Rough figures, taken from calculations and perturbed at random.

According to approximate r²SCAN+rVV10 with HSE06 band edges, the conduction band discontinuity ΔEc (positive if higher in the film) for InAs(110) [F-43m] on top of HfO2(100) [P42/nmc] equals -3.0 eV.
The conduction band discontinuity ΔEc (positive if higher in the film) for LaInO3(001) [Pnma] on top of LaYO3(100) [Pnma], according to approximate r²SCAN+rVV10 with HSE06 band edges, is about -2.1 eV.
Approximate r²SCAN+rVV10 with HSE06 band edges predicts the conduction band discontinuity ΔEc (positive if higher in the film) for Fm-3m HfO2(111) on I41/amd YPO4(100) to be about -1.58 eV.
The entry for C(100) [Fd-3m] on top of ZrO2(001) [P42/nmc] records the approximate r²SCAN+rVV10 with HSE06 band edges conduction band discontinuity ΔEc (positive if higher in the film) as 3.41 eV.
The short answer is that the approximate r²SCAN+rVV10 with HSE06 band edges conduction band discontinuity ΔEc (positive if higher in the film) for R-3m KYS2(0001) on F-43m BN(110) is 1.64 eV.
Applied to LaSF(001) [P4/nmm] on top of KZnF3(100) [Pm-3m], approximate r²SCAN+rVV10 with HSE06 band edges gives the conduction band discontinuity ΔEc (positive if higher in the film) as about -2.32 eV.
The conduction band discontinuity ΔEc (positive if higher in the film) for AlInAs2(112) [P-4m2] [zincblende (110)] on top of NiFe2O4(100) [Imma] [spinel (110)], according to approximate r²SCAN+rVV10 with HSE06 band edges, is -0.1 eV.
For the conduction band discontinuity ΔEc (positive if higher in the film) for P-4m2 Ga2AsP(112) [zincblende (110)] on F-43m GaN(110), the approximate r²SCAN+rVV10 with HSE06 band edges value is 0.2 eV.
We report the approximate r²SCAN+rVV10 with HSE06 band edges conduction band discontinuity ΔEc (positive if higher in the film) for Cu2ZnGeTe4(001) [I-4] on top of Sr3Ti2O7(001) [I4/mmm] as about -1.6 eV.
